Neural-network predictions for possibly hypothetical materials (not simulated directly):

With ML-DFT (r2SCAN), we obtain for a (001)-oriented surface of Sr3Sc2Si4 (#62) a work function of 2.95 eV.